Rough figures, taken from calculations and perturbed at random

At the approximate HSE06 level, a Cd–In defect pair (Cd_Ga–In_Ga) in gallium nitride shows a binding energy Eb for (Cd_Ga-In_Ga)^{-} formed from Cd_Ga^{-} + In_Ga^{0} (isolated defects minus complex) of -0.15 eV.
According to approximate r2SCAN, Ca migration by the interstitial mechanism in SiC (P63mc) (4H, charge +2) has a migration energy for two-dimensional diffusion in the (0 0 1) plane of 2.74 eV.
At the approximate HSE06 level, an Al–Ga defect pair (Al_Zr–Ga_Zr) in monoclinic zirconia shows a binding energy Eb for (Al_Zr-Ga_Zr)^{2-} formed from Al_Zr^{-} + Ga_Zr^{-} (isolated defects minus complex) of -0.13 eV.
At the approximate HSE06 level, a N–Ni defect pair (N_Si–Ni_i) in silicon (remark: the host may rearrange around N_Si–Ni_i(-1)) shows a binding energy Eb for (N_Si-Ni_i)^{-} formed from N_Si^{-} + Ni_i^{0} (isolated defects minus complex) of 0.69 eV.